Surrogate-model predictions for materials that may not exist (not calculations).

ErZrPt6 [P4/mmm, No. 123] by ML-r2SCAN meta-GGA → intrinsic resistivity at 300 K 11.1 micro-ohm cm
Sr6Cu2Ag8Ge9Pt18 [I4/mmm, No. 139] by ML-r2SCAN meta-GGA → intrinsic resistivity at 300 K 29.5 micro-ohm cm
Ba3Al2 [Pmma] by ML-r2SCAN meta-GGA → intrinsic resistivity at 300 K 169 micro-ohm cm
YScNi [P21/m, No. 11] by ML-r2SCAN meta-GGA → intrinsic resistivity at 300 K 124 micro-ohm cm
Nb3Ge5 [Immm, No. 71] by ML-r2SCAN meta-GGA → intrinsic resistivity at 300 K 79 micro-ohm cm
Zr2Ge3Sn [Pmma] by ML-GGA-PBEsol → intrinsic resistivity at 300 K 25.2 micro-ohm cm
MnTiB2 [P-1] by ML-GGA-PBEsol → intrinsic resistivity at 300 K 49 micro-ohm cm
Ti4B3N [Pm-3m] by ML-r2SCAN meta-GGA → intrinsic resistivity at 300 K 23.9 micro-ohm cm
HfMnCu8AgAu5 [Fm-3m, No. 225] by ML-r2SCAN meta-GGA → intrinsic resistivity at 300 K 17.3 micro-ohm cm
Mg3FeLi9S5 [P-62m, No. 189] by ML-r2SCAN meta-GGA → intrinsic resistivity at 300 K 63 micro-ohm cm
Pb2Sc3Se5 [R-3m, No. 166] by ML-r2SCAN meta-GGA → intrinsic resistivity at 300 K 77 micro-ohm cm
Ir2GeSi [P21/c, No. 14] by ML-r2SCAN meta-GGA → intrinsic resistivity at 300 K 36.8 micro-ohm cm
LaGaTe [P4/nmm] by ML-r2SCAN meta-GGA → intrinsic resistivity at 300 K 79 micro-ohm cm
Rh4Ru3Al [Im-3m] by ML-GGA-PBEsol → intrinsic resistivity at 300 K 15.0 micro-ohm cm
Pd5CuSb [P4/mmm, No. 123] by ML-PBEsol with spin–orbit coupling → intrinsic resistivity at 300 K 8.8 micro-ohm cm
KAg2Te2 [P21/m, No. 11] by ML-r2SCAN meta-GGA → intrinsic resistivity at 300 K 60 micro-ohm cm